Estimates for ideal, clean interfaces

crystal  method  remark  work of separation [J/m²]
Pm-3m YZn(110)/Fm-3m PbSe(110)  ML-estimated r²SCAN+rVV10  this method failed a lab check: work of separation  1.6
P-6m2 WC(11-20)/P3121 GeO2(10-11)  ML-estimated r²SCAN+rVV10  this method failed a lab check: work of separation  2.4
Pm-3m LuMg(111)/P-3m1 CaMg2Sb2(0001)  ML-estimated r²SCAN+rVV10  this method failed a lab check: work of separation  1.6
P6322 Ni3N(0001) on Pm-3n V3Sb(111)  ML-estimated r²SCAN+rVV10  -  4.5
Fm-3m ThGe(100) on P63/mmc AlTi4N3(0001)  ML-estimated r²SCAN+rVV10  -  3.1
I4/mmm NbGa3(101) on P21212 Pd7Se4(010)  ML-estimated r²SCAN+rVV10  -  2.9
Ccce AuSn4(010)/Pm-3n V3Si(100)  ML-estimated r²SCAN+rVV10  -  2.6
Cmcm ScGe2(010)/I41/amd Mo2N(101)  ML-estimated r²SCAN+rVV10  -  4.2
P63mc ZnO(10-10)/Pmc21 AlInN2(110) [wurtzite (10-10)]  ML-estimated r²SCAN+rVV10  -  3.1
I4/m Nb4N5(001)/P42/mnm MoO2(001)  ML-estimated r²SCAN+rVV10  -  2.7
P4/mbm Nb3B2(110) on P6222 TaGe2(0001)  ML-estimated r²SCAN+rVV10  -  4.2
P6/mmm La10Si8O3(10-10)/Fm-3m Al(111)  ML-estimated r²SCAN+rVV10  -  1.7
P63/mmc Tm(0001)/P6/mmm TaB2(0001)  ML-estimated r²SCAN+rVV10  -  4.8
Pm-3m CsCl(100)/Fd-3m MgAl2O4(100)  ML-estimated r²SCAN+rVV10  -  1.1
Fm-3m Ni(111)/Pnnm FeP2(010)  ML-estimated r²SCAN+rVV10  this method failed a lab check: work of separation  3.6
Ni(111)/B-ended HfB2(0001) stack  ML-estimated r²SCAN+rVV10  this method has passed no lab check, and failed one on pairs that react  5.2